## CaIr2Si2N (space group I4/mmm)
ML-DFT-r2SCAN results
bulk modulus: 188 GPa